Estimated by a model fitted to DFT

## BAs (F-43m), H interstitial with charge -1, zinc-blende
ML-r2SCAN results
diffusion barrier: 1.1 eV